crystal & symmetry & theory & remark & result \\
\hline
I6MoNa14O9Th & No. 33 & ML-r2SCAN & - & CBM effective mass 9.8 mₑ \\
a-Si47C15N11H27 (2.523 g/cm3) & - & ML-r2SCAN & a learned potential made the glass & low-frequency dielectric constant 11.8 \\